Estimated by a model fitted to DFT

Crystal	Method	Work per unit area to separate the interface into two free surfaces [J m-2]
XeF$_4$(10-2)/KZnF$_3$(110) stack	ML-r²SCAN+rVV10	0.7